Surrogate-model predictions

Pbam Ru5Si3(100) on Pnma SrCaSi(001) | ML-predicted r²SCAN+rVV10 (remark: this method failed a lab check: work of separation) | W_sep: 2.69 J/m²
P-4m2 CdZnTe2(001) [zincblende (100)] on P42/mnm TiO2(100) | ML-predicted r²SCAN+rVV10 | W_sep: 0.42 J/m²
film of Fm-3m triiron aluminide (110) on Pm-3m Ti3AlN (110) | ML-predicted r²SCAN+rVV10 | W_sep: 4.08 J/m²
Fm-3m HfN(100) on R-3c IrF3(10-11) | ML-predicted r²SCAN+rVV10 (remark: this method failed a lab check: work of separation) | W_sep: 4.04 J/m²
TaN-terminated ditantalum nitride (11−21) with an Al3Sc (111) overlayer | ML-predicted r²SCAN+rVV10 (remark: this method has passed no lab check, and failed one on pairs that react) | W_sep: 3.07 J/m²
Pm-3m TiRu(110) on Fm-3m Yb(100) | ML-predicted r²SCAN+rVV10 | W_sep: 2.64 J/m²
film of Pm-3m NdCd (100) on Fm-3m vanadium nitride (100) | ML-predicted r²SCAN+rVV10 | W_sep: 2.2 J/m²
P63/mmc NiSb(0001) on P63/mmc Ti2AlN(0001) | ML-predicted r²SCAN+rVV10 | W_sep: 4.26 J/m²
Sc(0001) on HfGeO4(001) (scheelite structure) | ML-predicted r²SCAN+rVV10 (remark: this method failed a lab check: a work of adhesion's change between two substrates) | W_sep: 4 J/m²
I41md NbAs(101) on P63/mmc Cd(0001) | ML-predicted r²SCAN+rVV10 | W_sep: 1.44 J/m²
film of P-6m2 LiPd (10-10) on Pnma palladium monosilicide (111) | ML-predicted r²SCAN+rVV10 | W_sep: 3.53 J/m²
film of Fm-3m palladium (110) on Pm-3m TiRu (110) | ML-predicted r²SCAN+rVV10 | W_sep: 4.77 J/m²
film of P21/m hafnium tritelluride (001) on R-3m NaHoS2 (10-11) | ML-predicted r²SCAN+rVV10 (remark: this method failed a lab check: work of separation) | W_sep: 0.29 J/m²
film of Cmcm dysprosium chloride (001) on Pnnm indium monosulfide (100) | ML-predicted r²SCAN+rVV10 | W_sep: 0.28 J/m²
film of Pm-3n Mo3Ga (110) on Pbam Ru5Si3 (110) | ML-predicted r²SCAN+rVV10 | W_sep: 5.39 J/m²
film of P63mc molybdenum mononitride (11-20) on P63/mmc copper(II) sulfide (0001) | ML-predicted r²SCAN+rVV10 | W_sep: 2.44 J/m²